| crystal | space group | case | theory | remark | result |
|---|---|---|---|---|---|
| trigonal Ti18Al6CuNi4Rh3 | P31m, trigonal | - | ML-r2SCAN meta-GGA | - | estimated Eg 0.0 eV |
| cubic MgTiRuSi | F-43m, cubic | - | ML-HSE06 hybrid DFT | - | estimated Eg 1.4 eV |
| amorphous Sc59H24N17 at 1.898 g/cm³ | - | - | ML-r2SCAN+rVV10 | a learned potential made the glass | Young's modulus E 81 GPa |
| orthorhombic GaO2H(100)/cubic SrSe(100) | - | - | ML-r2SCAN+rVV10 with HSE06 band edges | - | valence band offset Ev(GaO2H) − Ev(SrSe) -3.5 eV |
| orthorhombic Ca3GeO4Cl2 | Pnma, orthorhombic | (120) face | ML-r2SCAN+rVV10 | - | γ_surf 0.8 J m-2 |
| a-Te62Tm38 | - | - | ML-r2SCAN+rVV10 | a learned potential made the glass | formation energy per atom -1.1 eV/atom |
| rhombohedral H10C11N3 | R-3m, rhombohedral | - | ML-r2SCAN+rVV10 | - | hole effective mass 5 mₑ |
| a-Ga0.65Pb0.35O1.325 | - | - | ML-r2SCAN with HSE06's shift | a learned potential made the glass; this method failed a lab check | estimated optical band gap Eg from the Tauc plot 3.3 eV |
| a-Hf0.75La0.16Al0.09O1.875 | - | - | ML-r2SCAN+rVV10 | a learned potential made the glass | Young's modulus E 133 GPa |
| UCo4Nb | P-3m1 | (10-11) surface | ML-r2SCAN meta-GGA | - | γ_surf 2.3 J m-2 |
| K2Rb2Br2O | R-3m | - | ML-r2SCAN+rVV10 | - | estimated Eg 1.9 eV |
| hexagonal CuScO2(10-10) on top of trigonal TiS2(0001) | - | - | ML-r2SCAN+rVV10 | this method failed a lab check | separation work 0.5 J m-2 |